Estimated by a model fitted to DFT

YbPd(111)/rhombohedral MoS2(0001) interface / ML-predicted r2SCAN+rVV10 (remark: this method failed a lab check: work of separation) / ideal work of separation: 1.26 J m-2
AgAlTe2(101)/BeSe(110) interface / ML-predicted r2SCAN+rVV10 / ideal work of separation: 0.22 J m-2
C2/c Ta6S(10-1) on P63/mmc Tm(0001) / ML-predicted r2SCAN+rVV10 / ideal work of separation: 3.05 J m-2
cubic ZrO2(110)/ZnGeN2(010) interface / ML-predicted r2SCAN+rVV10 / ideal work of separation: 1.62 J m-2
ZrMo2O8(20-1)/Mg2Ge(111) interface / ML-predicted r2SCAN+rVV10 / ideal work of separation: 1.14 J m-2
CaCN2(01-12)/CoF2(101) interface / ML-predicted r2SCAN+rVV10 / ideal work of separation: 0.8 J m-2
Cd(10-10)/BaPd(010) interface / ML-predicted r2SCAN+rVV10 / ideal work of separation: 1.32 J m-2
Fd-3m Bi2Ru2O7(111) on Im-3m Fe(111) / ML-predicted r2SCAN+rVV10 / ideal work of separation: 2.75 J m-2